# Values estimated by a neural network for real and hypothetical materials (not calculations)

ML-HSE06+D3 predicts that monoclinic ordered Cd₀.₂Mg₀.₈S [Pm] has an estimated E_gap of 3.77 eV.
ML-HSE predicts that tetragonal NaBaAlTeO₆ [P4/nmm] has an estimated E_gap of 3.01 eV.
ML-HSE gives orthorhombic HfMoBr₂N₂O₁₄ [Pbcn] an estimated E_gap of 4.29 eV.
ML-HSE predicts that tetragonal Sr₃In₄Ga₈Au₁₂ [P4₂/nmc] has an estimated E_gap of 0.00 eV.
ML-HSE predicts that K4Ni3I4Cl4 [C2/m] has an estimated E_gap of 2.58 eV.
ML-DD-r2SCANH gives monoclinic NaAlO₂ (sodium metaaluminate) [Cm] an estimated E_gap of 7.48 eV.
ML-HSE predicts that tetragonal Ir₃Sn [I4/mmm] has an estimated E_gap of 0.00 eV.
ML-HSE gives La4PtSeS2 [P2/m] an estimated E_gap of 0.00 eV.
ML-HSE gives AlGaTe2IBr [P-1] an estimated E_gap of 2.55 eV.
ML-HSE predicts that tetragonal ordered InSb₀.₅P₀.₅ [P4̄m2] has an estimated E_gap of 0.39 eV.
ML-HSE gives LaAsOS2 [P4/nmm] an estimated E_gap of 0.56 eV.
ML-HSE predicts that SrNa2GeSe4 [I222] has an estimated E_gap of 2.28 eV.
ML-HSE gives KInP2O7 [C2] an estimated E_gap of 6.00 eV.
ML-HSE predicts that triclinic Sr₂ThZn₉PdC₃O₂₁ [P1̄] has an estimated E_gap of 2.44 eV.
ML-HSE predicts that orthorhombic GeMoP₂O₈ [Pnma] has an estimated E_gap of 2.21 eV.
ML-HSE predicts that monoclinic BaFe₃Co₈As₆O₂₈ [C2] has an estimated E_gap of 2.77 eV.